Approximate values from a learned model for possibly hypothetical materials (not first-principles results).

formula; symmetry; functional; result
orthorhombic Ru₃Rh₃Pt₂; #71; ML-DFT (r2SCAN); interband ε2 (5 eV) 4.47
tetragonal FeNi₂Sn₄Te₄; #139; ML-r2SCAN+rVV10; interband ε2 (3 eV) 20.0